Estimated by a model fitted to DFT

Task: estimate the ML-estimated r2SCAN+rVV10 result for Cmcm VB(010) on P63mc CdSe(10-10) (remark: this method failed a lab check: work of separation).
Answer: work of separation 1.74 J/m²

Q: What does ML-estimated r2SCAN+rVV10 give for orthorhombic NiGe(101)/4H-CdBr2(0001) (remark: this method failed a lab check: work of separation)?
A: The work of separation is 0.26 J/m².